Machine-learning estimates, not calculations

* monoclinic zirconium oxide, S-Ba pair (S$_{O}$–Ba$_{Zr}$): ML-HSE06 binding energy E$_b$ for Fermi energy at mid-gap (positive means attraction) 0.57 eV